At the ML-r2SCAN+rVV10 with HSE06 band edges level, F-43m GaP(111)B on P21/c Ag2SiS3(001) shows a valence band lineup (GaP measured from Ag2SiS3) of 1.1 eV. According to ML-r2SCAN, a-Al2O3 with a Mo3Pd overlayer (remark: a learned potential made the glass; this method failed a lab check) has a gate electrode EWF of 4.2 eV. According to ML-r2SCAN, tetragonal BLa6N8Te3Zr3 [P4mm] has a free-carrier plasma frequency of 1.9 eV. At the ML-r2SCAN+rVV10 level, trigonal MgP2Si [P3m1] (T = 300 K) shows a monoisotopic lattice thermal conductivity of 21 W/m·K. According to ML-r2SCAN, rhombohedral Al2B2O7Ra (01-12) [R32] has an ionisation energy of 5.9 eV. At the ML-r2SCAN level, a neutral Rh vacancy in Y5RhAu9 [Cm] (Rh-rich) shows an E_f of 1.1 eV. At the ML-r2SCAN level, triclinic La2O2Tm3 (2-10) [P-1] shows a surface energy σ of 0.9 J/m². At the ML-r2SCAN level, rhombohedral Be15Co8Hf6 (10-116) [R3m] shows a surface energy σ of 2.4 J/m². According to ML-r2SCAN+rVV10, Pm-3m ScAl3(100) on P4/mmm CuAu(110) (remark: this method failed a lab check) has an interfacial work of separation of 3.0 J/m². According to ML-r2SCAN, rhombohedral Bi6MoO12 (0001) [R-3] has an ionisation energy of 5.7 eV. According to ML-r2SCAN, tetragonal LaNiSi3 [I4mm] has an intrinsic resistivity at 300 K of 19 uOhm cm. At the ML-r2SCAN level, the AlGaN2(000-1)/Nb3Au2 interface shows a specific interfacial energy of 0.9 J/m². According to ML-r2SCAN, a-Al2O3 with a crystalline Nb3Ta overlayer (remark: a learned potential made the glass; this method failed a lab check) has a gate electrode EWF of 4.0 eV. According to ML-r2SCAN, LiCu3AlSbO6 [C2/c] has a CBM effective mass of 0.7 m_e. According to ML-r2SCAN+rVV10, glassy Al0.55B0.45O1.27N0.16 (remark: a learned potential made the glass) has an energy of formation of -2.7 eV per atom. According to ML-r2SCAN, the 3C-SiC(001)/ScCu2Ga interface has a specific interfacial energy of 1.4 J/m². At the ML-r2SCAN level, a-Al2O3 with a ReSi overlayer (remark: a learned potential made the glass; this method failed a lab check) shows a gate electrode EWF of 4.1 eV. At the ML-r2SCAN level, the neutral oxygen vacancy in tetragonal B2C15Ca3GeO38 [P4/m] (at the O-rich extreme) shows an E_f of 2.9 eV. At the ML-r2SCAN with HSE06 band edges level, a substitutional nitrogen impurity at the tellurium site in rhombohedral InTa4Te8 [R3m] (remark: further charges may be stable) shows an ε(0/1−) − Ev of 0.4 eV. According to ML-r2SCAN, quasi-harmonic to first order, monoclinic C15H22O [P21] has a r2SCAN-calculated average linear thermal expansivity at room temperature of 26 ppm/°C. At the ML-r2SCAN+rVV10 with HSE06 band edges level, CsPbBr3(010) (Pnma) deposited on CdZnTe2(100) (P-4m2) [zincblende (110)] shows a valence band lineup (CsPbBr3 measured from CdZnTe2) of -0.7 eV. According to ML-r2SCAN, cubic AlFeRuTa [F-43m] has a formation enthalpy of -0.5 eV per atom. At the ML-r2SCAN with HSE06 band edges level, a substitutional oxygen impurity at the nitrogen site in orthorhombic GeMg2N4Sn [Pmn21] (remark: further charges may be stable) shows an ε(1+/0) − Ev of 2.7 eV. According to ML-r2SCAN with hybrid band edges, a GaN channel with an a-Nb0.9Si0.1Se2.45 dielectric (remark: a learned potential made the glass; this method failed a lab check) has an electron barrier height of 0.9 eV.